Learned estimates of DFT results for possibly hypothetical materials (not calculations)

We ran ML-r²SCAN+rVV10 on a-Hf60Ag14Ge26 (at.%) (remark: a learned potential made the glass) and found that its dens. is 12.22 g/cm^3.
When amorphous In51La32Bi17 oxide is calculated with ML-r²SCAN+rVV10 (remark: a learned potential made the glass), the dens. is 6.89 g/cm^3.
We ran ML-r²SCAN+rVV10 on melt-quenched amorphous Nb2O5–Al2O3–Na2O (90 mol% Nb2O5, 6 mol% Al2O3, 4 mol% Na2O) (remark: a learned potential made the glass) and found that its dens. is 4.09 g/cm^3.
We ran ML-r²SCAN+rVV10 on amorphous Zr34S66 (remark: a learned potential made the glass) and found that its dens. is 4.23 g/cm^3.